crystal  space group  theory  absorptive part ε_2 of the interband dielectric function averaged from 800 to 2500 nm
Ca6LaMg4Zn4Se  P3  ML-r2SCAN meta-GGA  41.8
YMgCu10  Pmmm  ML-r2SCAN meta-GGA  42.1
monoclinic Pa4C3  C2/m  ML-r2SCAN meta-GGA  33.1
LaNiGe3  Pm  ML-r2SCAN meta-GGA  34.6